Output of a DFT surrogate

- Sr3PN (#221): ML-r2SCAN+rVV10 mean sound velocity v_m 3.65 km/s
- tantalum nickel silicide TaNi9Si2 (#123): ML-r²SCAN mean sound velocity v_m 3.79 km/s
- Mn(YF4)F (C2/c): ML-r2SCAN+U mean sound velocity v_m 3.28 km/s
- strontium aluminum rhodium silicide Sr2AlRhSi2 (#115): ML-r²SCAN mean sound velocity v_m 3.09 km/s
- Ca2ZrCd2MoPtO10 (#5): ML-r²SCAN mean sound velocity v_m 3.02 km/s
- intermetallic Ca3PdSn2 (#123): ML-r²SCAN mean sound velocity v_m 2.38 km/s
- AlNi2Bi2AsO9 (#2): ML-r²SCAN mean sound velocity v_m 3.33 km/s
- MgGaInTe2O2 (C2): ML-r2SCAN+rVV10 mean sound velocity v_m 2.34 km/s
- iron scandium oxide FeScO2 (#166): ML-r²SCAN mean sound velocity v_m 4.05 km/s
- intermetallic Tb5Mg3ZrCu5 (#65): ML-r²SCAN mean sound velocity v_m 2.16 km/s
- intermetallic AgZn5Ga6 (#65): ML-r²SCAN mean sound velocity v_m 1.65 km/s
- Sc2Ti2Al5CuRh (#189): ML-r²SCAN mean sound velocity v_m 4.40 km/s
- Rb5S2F2 (#12): ML-r²SCAN mean sound velocity v_m 1.87 km/s
- Rb4CaGe3O7 (C2/m): ML-r²SCAN mean sound velocity v_m 2.75 km/s
- Ni2PtRh3SeS2 (#123): ML-r²SCAN mean sound velocity v_m 2.69 km/s
- BaSiN2 (I-42d): ML-r²SCAN mean sound velocity v_m 3.72 km/s